compound & space group & method & electrical resistivity at 300 K [uOhm cm] \\
\hline
LaRhLu₂ & #63 & ML-r²SCAN & 83 \\
YIn₃ & #221 & ML-r²SCAN & 13 \\
Ba4N & Cmmm & ML-GGA-PBEsol & 79 \\
BaRh₅Ga₃ & #63 & ML-GGA-PBEsol & 65 \\
CaPd₅ & #191 & ML-r²SCAN & 20 \\
TiW & #227 & ML-r²SCAN & 24 \\
SrTi₄C₃N₂ & #166 & ML-r²SCAN & 29 \\
GaZr₆N₃ & #11 & ML-r²SCAN & 102 \\
Nd5Ir2 & C2/c & ML-r²SCAN & 229 \\
MgAg₂Sr₃ & #191 & ML-r²SCAN & 28 \\
Au₇Se & #13 & ML-GGA-PBEsol & 20 \\
Ho2SrSi3 & P63/mmc & ML-r²SCAN & 48 \\
Er4TiW2N6 & I4mm & ML-GGA-PBEsol & 28 \\
Hf₅Cr₄Pt₃ & #141 & ML-r²SCAN & 92 \\
Ni₆HgAsPt & #15 & ML-r²SCAN & 23 \\
Nb6FeBiO2 & C2/m & ML-r²SCAN & 114 \\